compound & space group & case & theory & remark & result \\
\hline
amorphous Se$_{0.52}$Zr$_{0.32}$Te$_{0.16}$ & - & - & ML-r2SCAN with HSE06's shift & a learned potential made the glass; this method failed a lab check & predicted Tauc-plot optical bandgap 1.56 eV \\
amorphous SiO$_2$/HfO$_2$ with a mixed-oxide dipole layer (75% Dy, 25% C) & - & - & ML-r2SCAN & a learned potential made the glass; this method failed a lab check; the HfO2 is largely crystalline & gate threshold voltage shift -0.379 V \\
orthorhombic Ce$_3$AlS$_6$ & Cmc2$_1$, no. 36 & one sulfur and one cerium atom with their lattice sites swapped, charge: 0 & ML-r2SCAN & - & energy required to interchange two atoms on nearby lattice sites 5.13 eV \\
orthorhombic YAl$_3$N$_4$ & Pmn2$_1$, no. 31 & - & ML-HSEsol & - & predicted band-gap energy 4.08 eV \\